CsPb2LaSe4 (space group P2/m) / ML-r2SCAN+rVV10 / distance to the next valence band: 0.53 eV
monoclinic K2ZnSnTe3S (space group Cm, No. 8) / ML-r2SCAN+rVV10 / distance to the next valence band: 0.14 eV
hexagonal Rb6ZnO4 (space group P6_3mc, No. 186) / ML-r2SCAN / distance to the next valence band: 0.00 eV
Cs2HgSnTe4 (space group Fddd) / ML-r2SCAN+rVV10 / distance to the next valence band: 0.00 eV
tetragonal NaSH (space group I4/m, No. 87) / ML-r2SCAN+rVV10 / distance to the next valence band: 0.01 eV
rhombohedral CsTl2GdCl6 (space group R3, No. 146) / ML-r2SCAN+rVV10 / distance to the next valence band: 0.27 eV
orthorhombic NaP4N7 (space group Pmn2_1, No. 31) / ML-r2SCAN / distance to the next valence band: 0.00 eV
trigonal K2Al2Sb2O9 (space group P-3c1, No. 165) / ML-r2SCAN / distance to the next valence band: 0.00 eV